Rough figures, taken from calculations and perturbed at random

Task: estimate the approximate HSE06 result for Hf substituting for Ga as a nearest neighbour of Al substituting for Ga in β-Ga2O3.
Answer: binding energy (Fermi level at the conduction band's bottom) -0.22 eV

Task: estimate the approximate HSE06 result for a complex of a vacancy on the In site and interstitial H in bixbyite In2O3 in Ia-3 (remark: the host may rearrange around v_In–H_i(+1)).
Answer: complex binding energy with E_F at mid-gap 1.35 eV

Q: What does approximate HSE06 give for a nearest-neighbor pair of substitutional Zr on the Hf sublattice and Y at a Hf site in monoclinic HfO2?
A: The transition level above valence band (+1/0) is 0.45 eV.

Q: What does approximate HSE06 give for germanium substituting for carbon paired with a C_i interstitial in cubic diamond (C)?
A: The binding energy in the neutral charge state is 1.17 eV.